Please note that all values here are machine-learned estimates of the indicated method's results, not actual calculations or measurements. Some random noise has been added.

At the ML-predicted r2SCAN level, the film-substrate work of separation (including relaxation, with the impurity remaining on the surface where it is more stable) for K(110) bonded to Ti-terminated Ti2AlN(0001) (211 MAX structure) with C at a coverage of 1.17 ML in between (remark: not checked against measurements) is 1.3 J m-2.
We consider Sn(100) deposited over S at a dose of 1.2e15 cm^-2 on KCl(001) (rock salt structure) (remark: this method failed a lab check: a work of adhesion's change between two substrates), for which the ML-predicted r2SCAN+rVV10 separation energy per unit area (after relaxation, impurity kept on the side that minimizes the energy) is 0.4 J m-2.
Applied to the Sb(0001)/TiSi(210) (FeB structure) interface after the addition of H at 5.5 atoms per nm² (remark: not checked against measurements), ML-predicted r2SCAN gives the relaxed film-substrate work of separation as 0.6 J m-2.
ML-predicted r2SCAN | Cr(110)/N-terminated TaN(11-21) (ε-TaN structure) with 8.6 atoms/nm² of O between film and substrate (remark: not checked against measurements) | work of separation (relaxed separated slabs minus the joined interface, per unit area, with the impurity on its preferred side) | 1.8 J m-2
The entry for a layer of Cu(111) on a substrate of HfN(001) (rock salt structure) with S impurities at 2.9e14 cm⁻² sandwiched between them (remark: not checked against measurements) records the ML-predicted r2SCAN relaxed work of separation as about 0.9 J m-2.
The ML-predicted r2SCAN prediction for the relaxed separation work of Ag(111) bonded to Ta-terminated TaB2(0001) (aluminium diboride structure) with N at 1/3 monolayer coverage in between (remark: not checked against measurements) is 1.6 J m-2.
Checked the ML-predicted r2SCAN relaxed separation energy per unit area for the Cu(111)/N-terminated TaN(0001) (tungsten carbide structure) stack with N impurities at 3.8e14 cm⁻² between the layers (remark: not checked against measurements) and got 1.7 J m-2.
The ML-predicted r2SCAN functional places the work of adhesion (energy per area to part the interface into relaxed surfaces, leaving the impurity where the energy is lower) for YAlO3(100) (orthorhombic perovskite structure) coated with RuAl(110), with 10.5 atoms/nm² of Cr at the boundary (remark: not checked against measurements) at about 1.8 J m-2.
The table lists the ML-predicted r2SCAN+rVV10 interfacial work of separation (both surfaces relaxed, impurity retained by the one that binds it more strongly) for Cu(111) on Sc-terminated ScB2(0001) (aluminium diboride structure) with 2.6 atoms of Ti per square nanometre trapped beneath the film (remark: this method has passed no lab check, and failed one on pairs that react) as 3.6 J m-2.
Within ML-predicted r2SCAN+rVV10, the interfacial work of separation for the Cu(111)/VB(101) (CrB structure) junction incorporating 1.5 B atoms per square nanometre (remark: this method has passed no lab check, and failed one on pairs that react) comes to about 3.69 J m-2.
The impurity-modified work of separation for B-terminated TaB2(0001) (aluminium diboride structure) coated with Be(0001), with 5.2 atoms/nm² of B at the boundary (remark: this method has passed no lab check, and failed one on pairs that react), according to ML-predicted r2SCAN+rVV10, is 1.7 J m-2.
Density functional theory with ML-predicted r2SCAN puts the impurity-modified work of separation for Bi(0001) on SiO2(110) (rutile structure) with Si at a dose of 8.7e14 cm^-2 between them (remark: not checked against measurements) at 0.4 J m-2.
